Compound & Symmetry & Case & Functional & Remark & Result \\
\hline
amorphous SiO2/HfO2 gate stack with 75% Ca–25% Ag oxide dipole layer & - & - & ML-r²SCAN & a learned potential made the glass; this method failed a lab check; the HfO2 is largely crystalline & threshold shift -1.03 V \\
CuLuO2 & R-3m & (01-12) surface & ML-RPBE & - & adsorption energy of N by RPBE 2.6 eV \\
InAs (110) [F-43m]/TlBr (110) [Pm-3m], lattice match 2 & - & - & ML-r2SCAN+rVV10 & this method failed a lab check & work of separation 0.5 J/m² \\
PtTe–1L-ZrSe2 interface & - & - & ML-r2SCAN+rVV10 & - & unrelaxed work of separation 0.3 J/m² \\